Learned estimates of DFT results for real and hypothetical materials (not simulated directly)

Formula, Symmetry, Method, Result
SrNiAs, #194, ML-r²SCAN, free-carrier plasma frequency 4.27 eV
Mg₂IrSi₂, #127, ML-r²SCAN, free-carrier plasma frequency 4.09 eV
AlTh₂N₂, #47, ML-r²SCAN, free-carrier plasma frequency 3.59 eV
Fe₂CoSi₂NiOs₂, #47, ML-r²SCAN, free-carrier plasma frequency 3.74 eV
SiCa₃Ru, #194, ML-r²SCAN, free-carrier plasma frequency 2.77 eV
HNi2Al9, P6/mmm, ML-r²SCAN, free-carrier plasma frequency 5.18 eV
ZrScSn₄IrPb, #140, ML-r²SCAN, free-carrier plasma frequency 3.18 eV
Mg5C6, Immm, "ML-r²SCAN, from the Fermi surface", directionally averaged Drude plasma energy 3.28 eV
Li4B3N, R-3m, ML-r²SCAN, free-carrier plasma frequency 3.86 eV
Eu8Rh2F, C2/m, ML-r²SCAN+rVV10, free-carrier plasma frequency 1.45 eV
ZrRu₃Ga₂, #164, ML-r²SCAN, free-carrier plasma frequency 4.18 eV
ScReAl, #74, ML-r²SCAN, free-carrier plasma frequency 4.33 eV
ScNiAgAu, #47, ML-r²SCAN, free-carrier plasma frequency 4.88 eV
LaIr₂, #191, "ML-r²SCAN, from the Fermi surface", directionally averaged Drude plasma energy 3.07 eV
La₂Pt₃FeSi₄, #115, ML-r²SCAN, free-carrier plasma frequency 2.44 eV
Zr₂RuAl₃, #166, "ML-r²SCAN, from the Fermi surface", directionally averaged Drude plasma energy 3.75 eV
Y₃U₂IrSe₄O₇, #166, ML-r²SCAN, free-carrier plasma frequency 1.12 eV
Y₄AgS₂, #63, ML-r²SCAN, free-carrier plasma frequency 2.40 eV
NiZrPd, #99, ML-r²SCAN, free-carrier plasma frequency 4.19 eV
CaTiSi5, P3121, ML-r²SCAN, free-carrier plasma frequency 2.50 eV
Ba₄Ca₂SbIr₂Pt, #129, ML-r²SCAN, free-carrier plasma frequency 2.12 eV
Zr₂NbV₂GaS₁₀, #12, ML-r²SCAN+rVV10, free-carrier plasma frequency 0.58 eV
La3MnGa3, C2/m, ML-r²SCAN, free-carrier plasma frequency 1.49 eV
GaLa2Pt9, R-3m, ML-r²SCAN, free-carrier plasma frequency 3.08 eV